Calculated results with some random noise added

formula	space group	system	theory	remark	result
diamond cubic silicon	-	Fe–Ga defect pair (Fe_i–Ga_Si)	approximate HSE06	at or just beyond a band edge in HSE06	transition level below conduction band (0/-1) -0.31 eV
α-Al2O3	R-3c	F on O's site next to interstitial O	approximate HSE06	the host may rearrange around F_O–O_i(+1); F_O–O_i(-1) has rearranged away from the named sites	transition level below conduction band (+1/-1) 5.64 eV
monoclinic gallium oxide	-	vacancy–N defect pair (V_O–N_O)	approximate HSE06	-	transition level below conduction band (+3/+2) 3.42 eV
monoclinic hafnium oxide	-	Sn–Sc defect pair (Sn_Hf–Sc_Hf)	approximate HSE06	-	transition level below conduction band (+2/0) 5.65 eV